Compound, Symmetry, Method, Predicted E_gap [eV]
ordered MgAl2SiAs3.875P0.125, #8, ML-r²SCANh, 2.19
Rb2TcBr2Cl4, #2, ML-r²SCAN+rVV10, 1.90